compound; theory; remark; result
junction between CaSn₀.₂₅Ti₀.₇₅O₃ and La₀.₅Bi₀.₅Al₀.₂₅Sc₀.₇₅O₃, (001) orientation, at the in-plane lattice constant of KNbO₃; an ML model of a dielectric-dependent hybrid+SOC; this method failed a lab check; VBO (CaSn₀.₂₅Ti₀.₇₅O₃ relative to La₀.₅Bi₀.₅Al₀.₂₅Sc₀.₇₅O₃) -1.0 eV
junction between β-Al₀.₇₅In₀.₂₅GaO₃ and β-AlGaO₃, (010) orientation, at the in-plane lattice constant of β-Al₀.₂₅In₀.₂₅Ga₁.₅O₃; an ML model of a dielectric-dependent hybrid+SOC; this method failed a lab check; VBO (β-Al₀.₇₅In₀.₂₅GaO₃ relative to β-AlGaO₃) 0.0 eV
junction between Sr₀.₅Ca₀.₅SnO₃ and KNbO₃, (001) orientation, at the in-plane lattice constant of BaTiO₃; an ML model of a dielectric-dependent hybrid+SOC; this method failed a lab check; VBO (Sr₀.₅Ca₀.₅SnO₃ relative to KNbO₃) -0.7 eV
junction between PbTiO₃ and K₀.₅Na₀.₅Ta₀.₇₅Nb₀.₂₅O₃, (001) orientation, at the in-plane lattice constant of LaAl₀.₇₅Lu₀.₂₅O₃; an ML model of a dielectric-dependent hybrid+SOC; this method failed a lab check; VBO (PbTiO₃ relative to K₀.₅Na₀.₅Ta₀.₇₅Nb₀.₂₅O₃) 1.4 eV
junction between NaNbO₃ and AgTaO₃, (001) orientation, at the in-plane lattice constant of NaTa₀.₂₅Nb₀.₇₅O₃; an ML model of a dielectric-dependent hybrid+SOC; this method failed a lab check; VBO (NaNbO₃ relative to AgTaO₃) -0.8 eV
junction between SrSnO₃ and Ba₀.₅Ca₀.₅SnO₃, (001) orientation, at the in-plane lattice constant of LaScO₃; an ML model of a dielectric-dependent hybrid+SOC; this method failed a lab check; VBO (SrSnO₃ relative to Ba₀.₅Ca₀.₅SnO₃) 0.0 eV
junction between β-Al₀.₂₅In₀.₅Ga₁.₂₅O₃ and β-Ga₂O₃, (001) orientation, at the in-plane lattice constant of β-Ga₂O₃; an ML model of a dielectric-dependent hybrid+SOC; this method failed a lab check; VBO (β-Al₀.₂₅In₀.₅Ga₁.₂₅O₃ relative to β-Ga₂O₃) 0.2 eV
Na0.5Ag0.5Ta0.5Nb0.5O3/LaAlO3 on PbSnO3(001); an ML model of a dielectric-dependent hybrid+SOC; this method failed a lab check; VBO (Na₀.₅Ag₀.₅Ta₀.₅Nb₀.₅O₃ relative to LaAlO₃) 0.4 eV